Estimated by a model fitted to DFT

Compound	Space group	System	Method	Remark	Result
HfO2	Pca21	Lu on Hf's site next to a vacancy of O	ML-DFT-HSE06	shallow levels aren't counted	charge-state transition level (-/3-) referenced to the VBM 5.5 eV
wurtzite GaN	P63mc	Mo on Ga's site next to Sc on Ga's site	surrogate DFT-HSE06	-	complex binding energy (positive = bound) for (Mo_Ga-Sc_Ga)^3+ from Mo_Ga^3+ + Sc_Ga^0 0.04 eV
4H-SiC	P63mc	Sr hopping between interstitial positions, q=+2	ML-estimated DFT-HSE06	-	migration barrier 2.49 eV
low quartz (SiO2)	-	Li_i–C_Si complex	ML-predicted DFT-HSE06	-	complex binding energy (positive = bound) for neutral pair from neutral constituents 1.89 eV
monoclinic ZrO2	P21/c	C_i–Mn_Zr complex	ML-predicted DFT-HSE06	-	complex binding energy (positive = bound) for (Mn_Zr-C_i)^- from Mn_Zr^2- + C_i^+ 1.65 eV
α-Al2O3	R-3c	O_i–Zn_Al complex	ML-estimated DFT-HSE06	-	complex binding energy (positive = bound) for (Zn_Al-O_i)^- from Zn_Al^- + O_i^0 0.25 eV
h-BN	P63/mmc	Y_B–Ni_B complex	estimated DFT-HSE06	-	complex binding energy (positive = bound) for (Ni_B-Y_B)^- from Ni_B^- + Y_B^0 0.65 eV
diamond cubic Si	-	N_i–Co_i complex	ML-DFT-HSE06	shallow levels aren't counted	charge-state transition level (+/0) referenced to the VBM 0.19 eV
ordered ferroelectric HfZrO4	Pc	Mn hopping between interstitial positions, q=+3	estimated DFT-HSE06	-	migration barrier 2.27 eV
wurtzite AlN	P63mc	Li on Al's site next to interstitial N	ML-estimated DFT-HSE06	shallow levels aren't counted	charge-state transition level (3+/2+) referenced to the VBM 0.12 eV
zinc-blende AlAs	F-43m	Ba on Al's site next to a vacancy of As	ML-DFT-HSE06	shallow levels aren't counted	charge-state transition level (0/-) referenced to the VBM 1.75 eV
wurtzite ZnO	P63mc	vacancy of O next to interstitial C	surrogate DFT-HSE06	-	complex binding energy (positive = bound) for (Vac_O-C_i)^0 from Vac_O^0 + C_i^0 1.08 eV